Output of a DFT surrogate.

Within ML-r2SCAN meta-GGA, a dilute Nb solute in Si in Im-3m is found to have a solution energy relative to the elemental solute of 0.74 eV.
Dilute-limit Ir incorporation in bcc chromium was studied in ML-r2SCAN meta-GGA, where its solution energy relative to the elemental solute equals 0.01 eV.